Rough figures, taken from calculations and perturbed at random.

For the binding energy (positive if they attract) (Ga_Si(-1) + Si_C(+1) → Ga_Si–Si_C(0)) of the Si_C–Ga_Si complex in 4H-silicon carbide (P63mc, no. 186) (remark: Ga_Si–Si_C can rearrange into a lower defect), approximate hybrid DFT (HSE06) yields 0.69 eV.
If approximate DFT (r2SCAN) is used for the Va_Si–Va_Si complex in 4H-silicon carbide (P63mc, no. 186) (remark: v_Si–v_Si(0) can rearrange into a lower defect; v_Si can rearrange into a lower defect), the resulting binding energy (positive if they attract) (v_Si(0) + v_Si(0) → v_Si–v_Si(0)) is 0.27 eV.
The entry for the Al_B–Al_B complex in h-boron nitride (remark: Al_B–Al_B(-1) has rearranged away from the named sites) records the approximate PBE0 binding energy (positive if they attract) (Al_B(-1) + Al_B(0) → Al_B–Al_B(-1)) as about 1.9 eV.
The value we adopt for the approximate hybrid DFT (HSE06) binding energy (positive if they attract) (Ba_Hf(-2) + S_O(+2) → Ba_Hf–S_O(0)) of the S_O–Ba_Hf complex in baddeleyite-type hafnium oxide is about 2.10 eV.
Evaluating the binding energy (positive if they attract) (Zr_Al(+1) + v_Al(+1) → Zr_Al–v_Al(+2)) for Zr on Al's site next to a vacancy of Al in wurtzite AlN (P63mc) (remark: v_Al can rearrange into a lower defect) with approximate hybrid DFT (HSE06) gives -0.73 eV.
For a system consisting of N on O's site next to Si on La's site in hexagonal La2O3 (P-3m1), the approximate hybrid DFT (HSE06) binding energy (positive if they attract) (N_O(-1) + Si_La(+1) → N_O–Si_La(0)) is 1.02 eV.
The approximate hybrid DFT (HSE06) result for the binding energy (positive if they attract) (Fermi level at the valence band's top) of the H_i–Cl_C complex in 4H-silicon carbide (remark: Cl_C–H_i(+4) may not be converged) is -1.1 eV.
Here the binding energy (positive if they attract) (Mg_Zr(0) + N_O(+3) → Mg_Zr–N_O(+3)) for the N_O–Mg_Zr complex in m-zirconia (remark: the host may rearrange around N_O(+3)) is given by approximate PBE0 as about 3.42 eV.
Property: binding energy (positive if they attract) (Fermi level at mid-gap); system: the La_Zr–Ga_Zr complex in m-zirconia; approximate hybrid DFT (HSE06) value: 0.10 eV.
The binding energy (positive if they attract) (Ca_Al(-1) + v_N(0) → Ca_Al–v_N(-1)) obtained with approximate DFT (r2SCAN) for the Va_N–Ca_Al complex in aluminum nitride is 1.56 eV.
